Estimated by a model fitted to DFT

Crystal & Theory & Remark & Work per unit area to separate the interface into two free surfaces [J m-2] \\
\hline
TbHg(110) (Pm$\bar{3}$m)/CaGeN$_2$(100) (I$\bar{4}$2d) & ML-estimated r2SCAN+rVV10 & this method failed a lab check: work of separation & 2.64 \\
Fm-3m ErSb(100) on P63mc BeO(10-10) & ML-estimated r2SCAN+rVV10 & this method failed a lab check: work of separation & 0.93 \\